Co3 Ir2 O14 Os2 Sr2 (P-1, No. 2) by ML-r2SCAN+U (remark: without LO-TO splitting) => highest-frequency Γ mode without LO–TO splitting 746 cm-1
Cu6 Ga6 In1 Pd1 Si2 (Cm, No. 8) by ML-DFT (LDA) => shear modulus of elasticity 42.0 GPa
Co2 F7 Ga1 (P2_12_12, No. 18) by ML-r2SCAN+U => valence-band hole effective mass 36 m_0
melt-quenched amorphous Ge–Sb–Se–S (25 at.% Ge, 12 at.% Sb, 12 at.% Se and 51 at.% S) by ML-r2SCAN+D3 (remark: a learned potential made the glass) => formation energy per atom -0.25 eV per atom
Mg1 Se8 Zn7 (F-43m, No. 216), Fe_Zn by ML-DFT-HSE06 (remark: further charges may be stable) => (0/−) defect level above the top of the valence band 2.48 eV
Si0.59375Ge0.40625/Si0.46875Ge0.53125 on Si(001) by ML-HSE06 + spin-orbit coupling (remark: this method failed a lab check) => valence band offset (Si0.59375Ge0.40625 relative to Si0.46875Ge0.53125) -0.13 eV
La1 Pd4 Sc1 Zn4 (Fmm2, No. 42) by ML-DFT-r2SCAN => electrical resistivity at 300 K 37.2 μΩ-cm
C2 Cd1 O4 (Pmna, No. 53), P_O by ML-r2SCAN with HSE06 band edges (remark: further charges may be stable) => (0/−) defect level above the top of the valence band 2.87 eV